Machine-learning estimates for possibly hypothetical materials:

## Hf14Mg16Mn7In (space group R-3m), (01-15) surface
ML-r2SCAN meta-GGA results
surface energy: 1.40 J/m²

## CdGeAsS (011) surface (space group I212121)
ML-r2SCAN meta-GGA results
surface energy: 0.47 J/m²

## NdHf6TaSi3Ge2O26 (11-22) surface (space group P312)
ML-r2SCAN meta-GGA results
surface energy: 1.42 J/m²

## In4GaN5 (space group Pna21), (130) surface
ML-r²SCAN+rVV10 results
surface energy: 1.78 J/m²

## Ca5Cu6O12 (010) surface (space group P2/c)
ML-r2SCAN meta-GGA results
surface energy: 1.04 J/m²

## CaMg2As2 (space group P-3m1), (01-12) surface
ML-r²SCAN+rVV10 results
surface energy: 0.88 J/m²

## Ba(ClO3)2·H2O (space group C2/c), (10-1) surface
ML-r2SCAN meta-GGA results
surface energy: 0.22 J/m²

## Sc10In3Bi3 (space group P-62m), (10-12) surface
ML-r2SCAN meta-GGA results
surface energy: 1.09 J/m²

## NaSrF3 (100) surface (space group Pm-3m)
ML-r2SCAN meta-GGA results
surface energy: 0.39 J/m²

## BaAu2O4 (110) surface (space group I41/a)
ML-r2SCAN meta-GGA results
surface energy: 1.24 J/m²

## LaPdCuAg2 (space group P4/nmm), (112) surface
ML-r2SCAN meta-GGA results
surface energy: 0.99 J/m²

## NaTaO3 (010) surface (space group Cmcm)
ML-r2SCAN meta-GGA results
surface energy: 0.85 J/m²